Neural-network predictions for possibly hypothetical materials:

When Ca2Sr3Rh2 (C2/m) is calculated with ML-r2SCAN, the Debye velocity is 2.08 km s⁻¹.
When orthorhombic Y₇Mg₂Co₂ (Imm2) is calculated with ML-r2SCAN, the Debye velocity is 2.50 km s⁻¹.
We ran ML-r2SCAN on rhombohedral ScRh₄Ga₃ (R3̄m) and found that its Debye velocity is 3.13 km s⁻¹.
When Ca2Mg4Al3Zn12Au9 (Cm) is calculated with ML-r2SCAN, the Debye velocity is 2.06 km s⁻¹.
When tetragonal Ca₅Ag (P4/mmm) is calculated with ML-r2SCAN, the Debye velocity is 2.41 km s⁻¹.
We ran ML-r²SCAN+rVV10 on rhombohedral Sn₃TiS₈ (R3̄m) and found that its Debye velocity is 2.52 km s⁻¹.
When monoclinic Mg₃Tl₄ZnF₂₄ (P2₁) is calculated with ML-r²SCAN+U, the Debye velocity is 2.24 km s⁻¹.
We ran ML-r2SCAN on tetragonal Sc₅Rh₄Cr (P4/mmm) and found that its Debye velocity is 3.35 km s⁻¹.
When orthorhombic Pd₃Hg₅Te (Pnma) is calculated with ML-r2SCAN, the Debye velocity is 1.30 km s⁻¹.
When Na2CrGaF8 (P2/m) is calculated with ML-r²SCAN+U, the Debye velocity is 3.00 km s⁻¹.
When trigonal Hf₃Ti₁₂NbAl₈As₈ (P31m) is calculated with ML-r2SCAN, the Debye velocity is 3.90 km s⁻¹.
When monoclinic BaTe₂F₁₀ (C2/c) is calculated with ML-r²SCAN+rVV10, the Debye velocity is 1.92 km s⁻¹.
We ran ML-r2SCAN on Lu2Nb6Se9O46 (P31c) and found that its Debye velocity is 2.84 km s⁻¹.
We ran ML-r2SCAN on orthorhombic Ca₃Au₄Sn₄ (Immm) and found that its Debye velocity is 1.83 km s⁻¹.
When stannite copper cadmium germanium sulfide is calculated with ML-r2SCAN, the Debye velocity is 2.83 km s⁻¹.
We ran ML-r2SCAN on triclinic IrZn₄C₃ (P1̄) and found that its Debye velocity is 2.75 km s⁻¹.
We ran ML-r2SCAN on MgZr3C2N2 (P-4m2) and found that its Debye velocity is 5.79 km s⁻¹.
When trigonal CaNb₂Rh₃F₂₄ (P3̄m1) is calculated with ML-r2SCAN, the Debye velocity is 2.12 km s⁻¹.
When Ac2Sm3In3Cu5Sn2 (P-62m) is calculated with ML-r2SCAN, the Debye velocity is 2.28 km s⁻¹.
When monoclinic KLi₃Fe(Cr₂O₄)₃ (C2/c) is calculated with ML-r²SCAN+U, the Debye velocity is 4.58 km s⁻¹.
We ran ML-r²SCAN+rVV10 on monoclinic C₈H₁₂Br₂Pd (C2/c) and found that its Debye velocity is 1.65 km s⁻¹.
When orthorhombic Ir₃Os₃Pt₆Rh₄ (Pmmm) is calculated with ML-r2SCAN, the Debye velocity is 3.14 km s⁻¹.
We ran ML-r2SCAN on Na7BiMg2HgTeO12 (P2) and found that its Debye velocity is 3.32 km s⁻¹.
When orthorhombic Cu₂Si₃Ge₃Rh₄O₄ (Amm2) is calculated with ML-r2SCAN, the Debye velocity is 2.94 km s⁻¹.